Surrogate-model predictions

We ran ML-estimated r2SCAN+rVV10 on a film of tetragonal V₈N(100) on cubic Rb₂Te(110) (remark: this method failed a lab check: work of separation) and found that its work of interfacial separation is 1.14 J/m^2. We ran ML-estimated r2SCAN+rVV10 on a film of cubic HfN(100) on cubic ScAl₃(100) and found that its work of interfacial separation is 1.95 J/m^2. When a film of fcc Co(100) on hexagonal Pd₂Ge(112̄1) is calculated with ML-estimated r2SCAN+rVV10, the work of interfacial separation is 3.46 J/m^2. When a film of monoclinic LaNbO₄(010) on orthorhombic HfGeTe₄(010) is calculated with ML-estimated r2SCAN+rVV10, the work of interfacial separation is 0.28 J/m^2. When Be(0001) on TiAl-ended Ti3AlN(001) (antiperovskite structure) is calculated with ML-estimated r2SCAN+rVV10 (remark: this method has passed no lab check, and failed one on pairs that react), the work of separation (WoS) is 2.88 J/m^2. We ran ML-estimated r2SCAN+rVV10 on a film of ZrSi2-type HfGe₂(010) on tetragonal FePt(100) and found that its work of interfacial separation is 3.99 J/m^2. We ran ML-estimated r2SCAN+rVV10 on Pm-3m TiIr3(100) on P-62m Pd2Ge(10-10) and found that its work of interfacial separation is 4.48 J/m^2. When Pnma Sr2Si(100) on I4/mmm SrO2(001) is calculated with ML-estimated r2SCAN+rVV10, the work of interfacial separation is 0.81 J/m^2. We ran ML-estimated r2SCAN+rVV10 on a film of cubic PdCu₃(100) on hexagonal Tb(0001) and found that its work of interfacial separation is 3.57 J/m^2. We ran ML-estimated r2SCAN+rVV10 on R-3m Ba2NF(01-12) on P-4m2 AlInP2(100) [zincblende (110)] and found that its work of interfacial separation is 0.45 J/m^2. We ran ML-estimated r2SCAN+rVV10 on a CoAl(110)/TaB(101) stack (remark: this method has passed no lab check, and failed one on pairs that react) and found that its work of separation (WoS) is 3.86 J/m^2. When a film of zinc-blende ZnTe(110) on cubic K₂Se(110) is calculated with ML-estimated r2SCAN+rVV10, the work of interfacial separation is 0.48 J/m^2.